Estimated by a model fitted to DFT

Crystal	Symmetry	Case	Functional	Result
monoclinic HfO2	-	Y on the Hf site beside P replacing a Hf atom	estimated HSE06	binding energy for P_Hf(-3) + Y_Hf(-1) → P_Hf–Y_Hf(-4) -0.35 eV
diamond cubic silicon	Fd-3m, No. 227	pair made of a substitutional Sn impurity and the vanadium interstitial	ML-hybrid DFT (HSE06)	Eb for Sn(Si) (q = 0) + vanadium(i) (q = 0) -> (Sn(Si)–vanadium(i)) (q = 0) (> 0 is attractive) 0.12 eV
4H-SiC	-	single C atom replacing Si adjacent to one Ru atom in place of a host C atom	ML-estimated HSE06	fixed-charge binding energy for C_Si(0) + Ru_C(+2) → C_Si–Ru_C(+2) 2.28 eV